Estimates for ideal, clean interfaces

{"formula": "R-3 ScCl3(0001) on F-43m BP(111)B", "xc": "ML-r2SCAN+rVV10", "work of separation (WoS) [J m-2]": 0.2}
{"formula": "cubic Ge(110) deposited on orthorhombic AlInN2(100) [wurtzite (11-20)]", "xc": "ML-r2SCAN+rVV10", "work of separation (WoS) [J m-2]": 2.1}
{"formula": "B1 NdTe(100) deposited on rutile-type IrO2(110)", "xc": "ML-r2SCAN+rVV10", "work of separation (WoS) [J m-2]": 3}
{"formula": "orthorhombic Ag2O3(010) deposited on cubic Cs2TeCl6(110)", "xc": "ML-r2SCAN+rVV10", "work of separation (WoS) [J m-2]": 0.6}
{"formula": "P21212 Pd7Se4(110) on Pnnm FeAs2(001)", "xc": "ML-r2SCAN+rVV10", "remark": "this method failed a lab check: work of separation", "work of separation (WoS) [J m-2]": 2.3}
{"formula": "cubic GaAs(110) deposited on tetragonal AgAlS2(103)", "xc": "ML-r2SCAN+rVV10", "work of separation (WoS) [J m-2]": 0.7}
{"formula": "Rh(001) on C-ended W2C(110) (ζ-Fe2N structure)", "xc": "ML-r2SCAN+rVV10", "remark": "this method has passed no lab check, and failed one on pairs that react", "interfacial cleavage energy [J m-2]": 4.3}
{"formula": "α-cristobalite-type SiO2(111)–Na(110) interface", "xc": "ML-r2SCAN+rVV10", "remark": "this method failed a lab check: a work of adhesion's change between two substrates", "interfacial cleavage energy [J m-2]": 1.1}
{"formula": "cubic V3Sn(110) deposited on B1 LaBi(100)", "xc": "ML-r2SCAN+rVV10", "work of separation (WoS) [J m-2]": 2.1}
{"formula": "cubic Ir(110) deposited on hexagonal Ti(10-11)", "xc": "ML-r2SCAN+rVV10", "work of separation (WoS) [J m-2]": 6.8}
{"formula": "orthorhombic NiGe(101) deposited on rhombohedral Sr2NBr(0001)", "xc": "ML-r2SCAN+rVV10", "remark": "this method failed a lab check: work of separation", "work of separation (WoS) [J m-2]": 0.4}
{"formula": "face-centered cubic Rh(110) deposited on tetragonal CuAu(110)", "xc": "ML-r2SCAN+rVV10", "work of separation (WoS) [J m-2]": 3.7}